# Surrogate-model predictions for known or invented materials (not first-principles results)

In0.1875Ga0.8125As0.9375Sb0.0625/GaAs on a (001) Cd0.625Mg0.375S substrate by ML-HSE06 + spin-orbit coupling (remark: this method failed a lab check) => hole barrier from In0.1875Ga0.8125As0.9375Sb0.0625 into GaAs 0.02 eV
Cd0.3125Zn0.6875Se/Ge on a (001) Zn0.875Cd0.125Se substrate by ML-HSE06 + spin-orbit coupling (remark: this method failed a lab check) => hole barrier from Zn0.6875Cd0.3125Se into Ge -1.38 eV
ZnSe0.875Te0.125/GaAs0.75P0.25 on In0.125Al0.875As(001) by ML-HSE06 + spin-orbit coupling (remark: this method failed a lab check) => hole barrier from ZnSe0.875Te0.125 into GaAs0.75P0.25 -0.66 eV
Hg0.3125Cd0.6875S/In0.5625Ga0.4375As on InP(110) by ML-HSE06 + spin-orbit coupling (remark: this method failed a lab check) => hole barrier from Hg0.3125Cd0.6875S into In0.5625Ga0.4375As -1.07 eV
Zn0.5625Hg0.4375Te/Cd0.875Mg0.125Se0.25Te0.75 on a (001) MgS0.375Te0.625 substrate by ML-HSE06 + spin-orbit coupling (remark: this method failed a lab check) => hole barrier from Hg0.4375Zn0.5625Te into Cd0.875Mg0.125Se0.25Te0.75 0.37 eV
Ga0.25In0.75P/GaAs on a (001) In0.375Al0.625P substrate by ML-HSE06 + spin-orbit coupling (remark: this method failed a lab check) => hole barrier from In0.75Ga0.25P into GaAs -0.37 eV
Al0.3125In0.6875P/In0.1875Al0.3125Ga0.5P on a (110) GaAs substrate by ML-HSE06 + spin-orbit coupling (remark: this method failed a lab check) => hole barrier from In0.6875Al0.3125P into In0.1875Al0.3125Ga0.5P 0.05 eV
Ge0.25Si0.75/Ge0.5Si0.5 on a (110) Si substrate by ML-HSE06 + spin-orbit coupling (remark: this method failed a lab check) => hole barrier from Si0.75Ge0.25 into Si0.5Ge0.5 -0.26 eV